- PtTe2(0001) [P-3m1] deposited on InN(11-20) [P63mc]: ML-r²SCAN+rVV10 with HSE06 band edges (remark: this method failed a lab check) electron barrier -0.60 eV